Predictions of a model fitted to DFT for known or invented materials:

La₃Bi intermetallic in Pm3̄m | ML-r2SCAN | ⟨ε2^inter⟩ (800–2500 nm) 42
CuCoAcPH₂ in P3m1 | ML-r²SCAN shifted to the HSE06 gap | long-wavelength index of refraction 3.7